ML-r2SCAN with HSE06 band edges gives interstitial Li in SrB4O7 [Pmn21] (in the growth that favours it most) (remark: further charges may be stable) a defect formation energy with EF halfway between the VBM and CBM of 2.02 eV.

an ML model of the study of a defect (r2SCAN, against HSE06's band edges) gives terbium incorporated on the copper sublattice in Cu3In2GaSe6 [C2, no. 5] (remark: further charges may be stable) a formation energy of the defect with the Fermi level at mid-gap, under growth conditions that favour it of 1.83 eV.

ML-r2SCAN+rVV10 with HSE06 band edges gives an Al(Sn) center in Sn2HgMgTe4 [I-4, no. 82] (Δμ at the growth limit of lowest defect ΔHf) (remark: further charges may be stable) a defect formation energy with EF halfway between the VBM and CBM of 0.51 eV.

ML-r2SCAN with HSE06 band edges gives a La(Hg) center in HgAg2GeS4 [Pc, no. 7] (Δμ at the growth limit of lowest defect ΔHf) (remark: further charges may be stable) a defect formation energy with EF halfway between the VBM and CBM of 0.83 eV.

ML-r2SCAN+rVV10 with HSE06 band edges gives a H(i) center in Tl2SiS3 [P-1, no. 2] (Δμ at the growth limit of lowest defect ΔHf) (remark: further charges may be stable) a defect formation energy with EF halfway between the VBM and CBM of 1.31 eV.

ML-r2SCAN+rVV10 with HSE06 band edges gives Sm on Ba's site in BaMg5Bi4 [P-3m1] (in the growth that favours it most) (remark: further charges may be stable) a defect formation energy with EF halfway between the VBM and CBM of 0.00 eV.

ML-r2SCAN+rVV10 with HSE06 band edges predicts that Pb on Bi's site in Bi2Se2S [Pnma] (in the growth that favours it most) (remark: further charges may be stable) has a defect formation energy with EF halfway between the VBM and CBM of 0.31 eV.

ML-r2SCAN+rVV10 with HSE06 band edges gives a Ge(Sb) center in InCdSbTe [R3m, no. 160] (Δμ at the growth limit of lowest defect ΔHf) (remark: further charges may be stable) a defect formation energy with EF halfway between the VBM and CBM of 0.52 eV.

ML-r2SCAN with HSE06 band edges gives a F(S) center in lanthanum disulfide [Pnma, no. 62] (Δμ at the growth limit of lowest defect ΔHf) (remark: further charges may be stable) a defect formation energy with EF halfway between the VBM and CBM of 1.12 eV.

ML-r2SCAN with HSE06 band edges predicts that a Mg(Sb) center in half-Heusler PtTmSb (Δμ at the growth limit of lowest defect ΔHf) (remark: further charges may be stable) has a defect formation energy with EF halfway between the VBM and CBM of 1.22 eV.

ML-r2SCAN+rVV10 with HSE06 band edges gives Zn vacancy in Zn5Al2S8 [I-4m2] (in the growth that favours it most) (remark: further charges may be stable) a defect formation energy with EF halfway between the VBM and CBM of 0.91 eV.

ML-r2SCAN with HSE06 band edges gives a Zr(Tm) center in thulia [P-3m1, no. 164] (Δμ at the growth limit of lowest defect ΔHf) (remark: further charges may be stable) a defect formation energy with EF halfway between the VBM and CBM of -0.76 eV.